compound, space group, system, functional, energy to exchange two nearby atoms [eV]
PbCuPuS3, P21/m, "Cu and Pb on each other's sites, charge: 0", ML-r²SCAN+rVV10, 1.47
In7AlSb8, F-43m, "interchange of one Al atom and one In atom, charge: 0", ML-r²SCAN+rVV10, -0.10
ScAl3, R-3m, "Al and Sc on each other's sites, charge: 0", ML-DFT (r2SCAN), 2.48
Ba2As, Pnma, "Ba and As on each other's sites, charge: 0", ML-DFT (r2SCAN), 3.77
TiGa2Al2, Cmcm, "interchange of one Ga atom and one Al atom, charge: 0", ML-DFT (r2SCAN), 0.18
SrSn2Sb2, R-3m, "Sn and Sr on each other's sites, charge: 0", ML-r²SCAN+rVV10, 0.94
Ta14S5, Pnma, "Ta and S on each other's sites, charge: 0", ML-DFT (r2SCAN), 2.19
ZrZn12, I4/mmm, "interchange of one Zn atom and one Zr atom, charge: 0", ML-DFT (r2SCAN), 2.45
CePr6Co3B4C3, Cmcm, "interchange of one Co atom and one C atom, charge: 0", ML-DFT (r2SCAN), 1.35
HfCoPd2, P4/mmm, "interchange of one Hf atom and one Pd atom, charge: 0", ML-DFT (r2SCAN), 2.17
Rb2CdSiSe4, Pmn2_1, "interchange of one Rb atom and one Cd atom, charge: 0", ML-DFT (r2SCAN), 1.67
Rh2Al5, P63/mmc, "Al and Rh on each other's sites, charge: 0", ML-DFT (r2SCAN), 1.86
SbCo2Al9, P6/mmm, "interchange of one Al atom and one Co atom, charge: 0", ML-DFT (r2SCAN), 2.72
V2ZnGaFeO8, P4mm, "interchange of one Ga atom and one Zn atom, charge: 0", ML-DFT (r2SCAN), -0.17
cubic SnP2O7, Pa-3, "interchange of one Sn atom and one P atom, charge: 0", ML-DFT (r2SCAN), 4.15
NiGe2, Pnnm, "Ni and Ge on each other's sites, charge: 0", ML-DFT (r2SCAN), 1.95